Sc2CoSn (space group Cmcm) by ML-DFT (r2SCAN) => volume 19.8 Å³/atom
Sr2ScO3I (space group P1) by ML-r2SCAN+rVV10 => volume 19.8 Å³/atom
tetragonal AgNa2SnSe4 (space group I-42m) by ML-DFT (r2SCAN) => estimated band gap with spin-orbit coupling 0.00 eV
Tl3La2CeSe6 (space group C2/m) by ML-r2SCAN+rVV10 => net magnetic moment 0.006 μB/atom
monoclinic CaY2InSn (space group P21/m) by ML-DFT (r2SCAN) => least unscreened plasma energy over polarisations 1.26 eV
triclinic K2CrF8 (space group P-1) by ML-DFT (r2SCAN) => hydrostatic bulk modulus 23 GPa
trigonal Y5Nb3Si2O19 (space group P3m1) by ML-DFT (r2SCAN) => ionic permittivity 25.3
tetragonal lithium pertechnetate (LiTcO4) (space group I41/a), T = 300 K by ML-DFT (r2SCAN) => tunnelling percent of conductivity 27.6
hexagonal Sc2ZrF6 (space group P6/mmm) by ML-DFT (r2SCAN) => reflectance (633 nm) 29.3 %
orthorhombic Ti3CrCu2 (space group Cmmm) by ML-DFT (r2SCAN) => size of the spin polarisation at Fermi level 12.1 %
tetragonal In4Fe4Rh8CN3 (space group P4/mmm) by ML-DFT (r2SCAN) => log moment slope with log volume 0.76
trigonal BiB2O4F (space group P32) by ML-r2SCAN shifted to the HSE06 gap + spin-orbit coupling => onset of direct absorption at 1 per μm 5.20 eV